Surrogate-model predictions

1. Pnma SrNbO3(100) on Fm-3m Al(110): ML-r2SCAN+rVV10 interfacial work of separation 1.89 J/m^2